These calculated values have been blurred a little, so none is exact.

This section concerns a Hf atom occupying a Si lattice site complexed with a C atom occupying an O lattice site in α-quartz SiO2, whose association energy (isolated defects minus complex) for neutral defects in approximate HSE06 hybrid DFT is -0.2 eV.
Based on approximate HSE06 hybrid DFT, the association energy (isolated defects minus complex) for neutral defects for a Sn atom occupying a Ga lattice site complexed with an As antisite on the Ga site in zinc-blende GaAs is estimated at about 0.16 eV.
At the approximate HSE06 hybrid DFT level, the association energy (isolated defects minus complex) for neutral defects for a P atom occupying a Si lattice site complexed with a B atom occupying a Si lattice site in zircon-type HfSiO4 is about 5.95 eV.
For an Y atom occupying a Hf lattice site complexed with an Al atom occupying a Hf lattice site in monoclinic HfO2 (remark: the host may rearrange around Al_Hf–Y_Hf(0)), the association energy (isolated defects minus complex) for neutral defects expected from approximate HSE06 hybrid DFT is 2.05 eV.
The approximate HSE06 hybrid DFT number for the association energy (isolated defects minus complex) for neutral defects of the O interstitial complexed with Au at a substitutional site in Si-I is 0.24 eV.
Approximate HSE06 hybrid DFT predicts the association energy (isolated defects minus complex) for neutral defects for N on O's site next to N on O's site in α-Al2O3 (R-3c) to be 0.73 eV.
Approximate HSE06 hybrid DFT association energy (isolated defects minus complex) for neutral defects for a C atom occupying a N lattice site complexed with a C atom occupying a N lattice site in c-BN: about 1.05 eV.
At the approximate HSE06 hybrid DFT level, the association energy (isolated defects minus complex) for neutral defects for the H interstitial complexed with a F atom occupying an O lattice site in α-SnO (P4/nmm, no. 129) is about 1.36 eV.
In the approximate HSE06 hybrid DFT description of a Ga atom occupying a Zn lattice site complexed with a Cl atom occupying an O lattice site in wurtzite ZnO (P6_3mc, no. 186), the association energy (isolated defects minus complex) for neutral defects is -0.7 eV.
The association energy (isolated defects minus complex) for neutral defects that approximate HSE06 hybrid DFT assigns to a Sn atom occupying a Zn lattice site complexed with a Mg atom occupying a Zn lattice site in zincite (ZnO) is 0.2 eV.
Turning to a vacancy on the O sublattice complexed with a vacancy on the Al sublattice in rhombohedral perovskite AlLaO3, the approximate HSE06 hybrid DFT association energy (isolated defects minus complex) for neutral defects amounts to about 7.10 eV.
As for a Zr atom occupying an Al lattice site complexed with a C atom occupying an Al lattice site in α-Al2O3 (remark: C_Al–Zr_Al(0) has rearranged away from the named sites), the association energy (isolated defects minus complex) for neutral defects with approximate HSE06 hybrid DFT comes out at 3.08 eV.
Approximate HSE06 hybrid DFT | a vacancy of O next to a vacancy of O in cubic Sc2O3 (Ia-3) | association energy (isolated defects minus complex) for neutral defects | -0.1 eV
System: the H interstitial complexed with a Si atom occupying an Al lattice site in θ-Al2O3; functional: approximate HSE06 hybrid DFT; association energy (isolated defects minus complex) for neutral defects: about 4.42 eV.
Here the association energy (isolated defects minus complex) for neutral defects for a vacancy on the B sublattice complexed with an As antisite on the B site in cubic BAs (F-43m, no. 216) is given by approximate HSE06 hybrid DFT as about 3.0 eV.
Property: association energy (isolated defects minus complex) for neutral defects; system: the F interstitial complexed with an Al atom occupying a Hf lattice site in monoclinic HfO2 (P2_1/c, no. 14) (remark: Al_Hf–F_i(0) can rearrange into a lower defect; Al_Hf–F_i can rearrange into a lower defect; the host may rearrange around F_i(0); F_i can rearrange into a lower defect); approximate HSE06 hybrid DFT value: about 2.17 eV.
Checked the approximate HSE06 hybrid DFT association energy (isolated defects minus complex) for neutral defects for Zn on Si's site next to a vacancy of Si in diamond cubic Si (Fd-3m) and got 2.73 eV.
